{"compound": "RhCuFr2F6", "space_group": "P2_1/c", "method": "ML-r2SCAN", "electron effective mass [m₀]": 2.1}
{"compound": "W6Bi3Al2LaO27", "space_group": "Cc", "method": "ML-r2SCAN", "electron effective mass [m₀]": 4}
{"compound": "Sn2GaNaF6", "space_group": "P2_1/m", "method": "ML-r2SCAN+rVV10", "electron effective mass [m₀]": 0.8}
{"compound": "PaLaCa2As4", "space_group": "P2/m", "method": "ML-r2SCAN+rVV10", "electron effective mass [m₀]": 0.5}
{"compound": "C7H13O8N", "space_group": "P1", "method": "ML-r2SCAN+rVV10", "electron effective mass [m₀]": 8}
{"compound": "Th2NaCs3Se6", "space_group": "C2/m", "method": "ML-r2SCAN+rVV10", "electron effective mass [m₀]": 0.8}
{"compound": "MnZn4Te5", "space_group": "P3m1", "method": "ML-r2SCAN+rVV10", "electron effective mass [m₀]": 1.7}
{"compound": "PaAgCaSe4", "space_group": "Imma", "method": "ML-r2SCAN+rVV10", "electron effective mass [m₀]": 7}
{"compound": "ZrSr2SiO6", "space_group": "Fm-3m", "method": "ML-r2SCAN", "electron effective mass [m₀]": 0.9}
{"compound": "Al4Ge2TeSe2S3", "space_group": "Pmn21", "method": "ML-HSE06 with spin-orbit coupling where it matters, over all directions", "electron effective mass [m₀]": 0.4}
{"compound": "C2H4CdIN5", "space_group": "P2_1/c", "method": "ML-r2SCAN+rVV10", "electron effective mass [m₀]": 1.2}
{"compound": "Cu3Ag5HP4O16", "space_group": "C2/c", "method": "ML-r2SCAN+U", "electron effective mass [m₀]": 22}
{"compound": "Hf2NiGd4O12", "space_group": "P-1", "method": "ML-r2SCAN", "electron effective mass [m₀]": 2.7}
{"compound": "Ba3SbBr3", "space_group": "Pm-3m", "method": "ML-r2SCAN+rVV10", "electron effective mass [m₀]": 0.5}
{"compound": "Mn4O7", "space_group": "P-1", "method": "ML-r2SCAN+U", "electron effective mass [m₀]": 2.2}
{"compound": "CoY3O6", "space_group": "R-3", "method": "ML-r2SCAN+rVV10", "electron effective mass [m₀]": 8}